Properties predicted by machine learning for materials that may not exist:

When a-TaMgOx (Ta:Mg = 82:18) is calculated with ML-r2SCAN meta-GGA (remark: a learned potential made the glass), the static dielectric constant is 17.6.
When CuRh2V (Fm-3m, cubic) is calculated with ML-r2SCAN meta-GGA, the estimated band gap is 0.00 eV.
We ran ML-HSE06 + SOC on the interface of AlxGa1−xAs (x = 0.375) with InxAl1−xAs (x = 0.625) on Al0.9375Ga0.0625As(001) (remark: this method failed a lab check) and found that its electron barrier from the first layer into the second is -0.37 eV.
When Ag3HfYS2O3 (P-1, triclinic) is calculated with ML-r2SCAN meta-GGA, the static permittivity is 23.8.
When the AlLaBa3GeO8(1 0 -1) surface (P21, monoclinic) (from the bulk band edges) is calculated with ML-r2SCAN meta-GGA, the ionization energy is 5.21 eV.
We ran ML-r2SCAN+U on WSr3O6 (P-31c, trigonal) and found that its static permittivity is 15.0.
When Cu3(SeO3)2Cl2 (Pnnm) is calculated with ML-r2SCAN+U, the shear modulus is 20.6 GPa.
We ran ML-r2SCAN meta-GGA on amorphous La65As22Mg13 oxide (remark: a learned potential made the glass) and found that its formation energy is -3.16 eV/atom.
When a film of Cd(0001) on Al2SiO5(101) is calculated with ML-r2SCAN+rVV10 (remark: this method failed a lab check), the work of separation is 0.44 J/m².
When a-Ge–Si–Te (18 at.% Ge, 7 at.% Si and 75 at.% Te) is calculated with ML-r2SCAN+D3 (remark: a learned potential made the glass), the estimated gap without tail states is 0.98 eV.
We ran ML-RPBE on the Bi12Y18Te2Se3(0001) surface (R-3m, rhombohedral) and found that its adsorption energy of OH by RPBE is -2.08 eV.
When AlAu4Cu3 (I4/mmm, tetragonal) is calculated with ML-r2SCAN meta-GGA, the shear modulus is 30.4 GPa.
When V3Ti2Se6 (R-3, rhombohedral) is calculated with ML-r2SCAN meta-GGA, the bulk modulus is 69 GPa.
We ran ML-r2SCAN meta-GGA on Sr7Ti7Pb2O24 (Imm2) and found that its energy of formation is -3.14 eV/atom.
We ran ML-r2SCAN+rVV10 with HSE06 band edges on a Lu-on-Cd antisite defect in CdLuRbTe3 (Cmcm, orthorhombic) (at the allowed chemical potentials that minimize its formation energy) (remark: further charges may be stable) and found that its formation energy with Fermi level in mid gap is 1.29 eV.
We ran ML-r2SCAN meta-GGA on Pr28SbTe3P20 (P4/mbm, tetragonal) and found that its shear modulus is 43.4 GPa.
We ran ML-r2SCAN meta-GGA on ZnPd2Al (Fm-3m, cubic) and found that its energy of formation is -0.74 eV/atom.
We ran ML-HSE06 hybrid DFT on the NH4CuPO4·H2O(2 3 0) surface (Pmn21, orthorhombic) (from the bulk band edges) and found that its ionization energy is 7.16 eV.
When Ta4P3 (I4132, cubic) is calculated with ML-r2SCAN meta-GGA, the estimated band gap is 0.00 eV.
When Na2TeO4 (Fddd) is calculated with ML-r2SCAN meta-GGA, the hole mass is 7.2 m_e.
We ran ML-r2SCAN with HSE06 band edges on GdSi2 on AlGaN2(10-10) (remark: this method failed a lab check; 4f levels left out) and found that its electron barrier is 1.64 eV.
We ran ML-r2SCAN meta-GGA on a film of crystalline HfTiC2 on a-Al2O3, with 4.5 O/nm² at the interface (remark: a learned potential made the glass; this method failed a lab check) and found that its effective work function is 3.65 eV.
We ran ML-r2SCAN meta-GGA on an amorphous SiO2/HfO2 stack with an oxide layer whose cations are 50% lutetium and 50% thallium (remark: a learned potential made the glass; this method failed a lab check; the HfO2 is largely crystalline) and found that its threshold shift is -0.742 V.
We ran ML-r2SCAN meta-GGA on Au4GaSnSb2 (P4/nmm) and found that its estimated band gap is 0.00 eV.